Learned estimates of DFT results (not simulated directly)

We ran ML-r²SCAN+rVV10 on the TaNi3 (010) [Pmmn]/CdGeAs2 (100) [I-42d] interface (remark: this method failed a lab check) and found that its work of separation is 3.09 J/m².
We ran ML-r²SCAN+rVV10 on the ZrSe3 (001) [P21/m]/CuGaS2 (110) [I-42d] interface, fit 2 (remark: this method failed a lab check) and found that its work of separation is 0.28 J/m².
We ran ML-r²SCAN+rVV10 on the YSe (100) [Fm-3m]/ZnCN2 (110) [I-42d] interface (remark: this method failed a lab check) and found that its work of separation is 0.80 J/m².
We ran ML-r²SCAN+rVV10 on the MoO2 (100) [P42/mnm]/MgF2 (110) [P42/mnm] interface (remark: this method failed a lab check) and found that its work of separation is 1.11 J/m².
When the NaBr (110) [Fm-3m]/Zn2PN3 (100) [Cmc21] interface is calculated with ML-r²SCAN+rVV10 (remark: this method failed a lab check), the work of separation is 0.50 J/m².
When Fd-3m C(100) on P63/mmc Ru(0001) is calculated with ML-r²SCAN+rVV10 (remark: this method failed a lab check), the work of separation is 5.20 J/m².
We ran ML-r²SCAN+rVV10 on the Sr3Sn2O7 (100) [Cmcm]/Bi2GeTe4 (0001) [R-3m] interface (remark: this method failed a lab check) and found that its work of separation is 0.31 J/m².
When Pm-3n Nb3Pt(110) on Fm-3m MgO(100) is calculated with ML-r²SCAN+rVV10 (remark: this method failed a lab check), the work of separation is 1.44 J/m².
When the ZrSi2 (001) [Cmcm]/Tl2O (0001) [R-3m] interface is calculated with ML-r²SCAN+rVV10 (remark: this method failed a lab check), the work of separation is 0.66 J/m².
When R-3m CuCrO2(1-102) on Fm-3m TiN(100), fit 2 is calculated with ML-r²SCAN+rVV10 (remark: this method failed a lab check), the work of separation is 1.73 J/m².
When Pmmn Cu3Sn(001) on Imma Zn2SnO4(001) [spinel (100)] is calculated with ML-r²SCAN+rVV10 (remark: this method failed a lab check), the work of separation is 1.25 J/m².
When the TaSb2 (001) [C2/m]/Ba2ZnN2 (001) [I4/mmm] interface is calculated with ML-r²SCAN+rVV10 (remark: this method failed a lab check), the work of separation is 1.66 J/m².
We ran ML-r²SCAN+rVV10 on the RuO2 (100) [P42/mnm]/CdBi (100) [F-43m] interface (remark: this method failed a lab check) and found that its work of separation is 1.22 J/m².
We ran ML-r²SCAN+rVV10 on the YGa2 (11-20) [P6/mmm]/CuGaS2 (110) [I-42d] interface (remark: this method failed a lab check) and found that its work of separation is 1.44 J/m².
We ran ML-r²SCAN+rVV10 on the NaF (100) [Fm-3m]/SiO2 (100) [P41212] interface (remark: this method failed a lab check) and found that its work of separation is 1.48 J/m².
When P63mc CdSe(10-10) on F-43m BN(110) is calculated with ML-r²SCAN+rVV10 (remark: this method failed a lab check), the work of separation is 0.30 J/m².
When I4/mmm In(101) on P-6m2 MoP(10-11) is calculated with ML-r²SCAN+rVV10 (remark: this method failed a lab check), the work of separation is 2.24 J/m².
When the BaTiSi3O9 (11-20) [P-6c2]/Ru (10-10) [P63/mmc] interface, fit 3 is calculated with ML-r²SCAN+rVV10 (remark: this method failed a lab check), the work of separation is 1.70 J/m².
We ran ML-r²SCAN+rVV10 on the W2C (101) [Pbcn]/GaF3 (11-20) [R-3c] interface (remark: this method failed a lab check) and found that its work of separation is 1.80 J/m².
We ran ML-r²SCAN+rVV10 on the ZrN (100) [Fm-3m]/LiZnP (110) [F-43m] interface (remark: this method failed a lab check) and found that its work of separation is 1.14 J/m².
We ran ML-r²SCAN+rVV10 on Cmcm YSi(010) on P63/mmc Zr(0001) (remark: this method failed a lab check) and found that its work of separation is 2.37 J/m².
We ran ML-r²SCAN+rVV10 on the K2O (110) [Fm-3m]/Co2Al9 (101) [P21/c] interface (remark: this method failed a lab check) and found that its work of separation is 1.90 J/m².
We ran ML-r²SCAN+rVV10 on the V2AlC (0001) [P63/mmc]/LaTaO4 (001) [P21/c] interface (remark: this method failed a lab check) and found that its work of separation is 2.01 J/m².
When the TiSi2 (010) [Cmcm]/SrZnF4 (101) [I41/a] interface is calculated with ML-r²SCAN+rVV10 (remark: this method failed a lab check), the work of separation is 1.50 J/m².